The ML-estimated formation enthalpy per atom of Nd0.95La0.05CoO2.985 (neodymium lanthanum cobalt oxide) is -2.6 eV/atom.

The ML-estimated formation enthalpy per atom of Br2ClCuMg2N is -1.3 eV/atom.

The ML-estimated formation enthalpy per atom of Rb4EuF6 (rubidium europium fluoride) is -3.2 eV/atom.

The ML-estimated formation enthalpy per atom of CaZr6O4 (calcium zirconium oxide) is -2.3 eV/atom.

The ML-estimated formation enthalpy per atom of SrTaC2 (strontium tantalum carbide) is -0.39 eV/atom.

The ML-estimated formation enthalpy per atom of LuBi4O10 (lutetium bismuth oxide) is -1.5 eV/atom.

The ML-estimated formation enthalpy per atom of AgP is -0.01 eV/atom.

The ML-estimated formation enthalpy per atom of InPt2 is -0.48 eV/atom.